Properties predicted by machine learning for materials that may not exist.

When HfCoRhGe [No. 216] is calculated with ML-DFT-r2SCAN, the mean interband ε2 from 800 to 2500 nm is 8.9.
We ran ML-HSE06 + SOC on the AlAs₀.₄₃₇₅Sb₀.₅₆₂₅/Al₀.₅Ga₀.₅As₀.₃₇₅Sb₀.₆₂₅ interface (substrate: In₀.₃₁₂₅Ga₀.₆₈₇₅As(001)) and found that its predicted second layer's gap is 1.20 eV.
We ran ML-r2SCAN+rVV10 on BaSe(100) on top of DyCoSb(110) (F4̄3m) and found that its interface dipole is -1.18 eV.
We ran ML-DFT-r2SCAN on FrHo₃Cu₃B₅O₁₄ [No. 12] and found that its mean longitudinal polar phonon is 45.6 meV.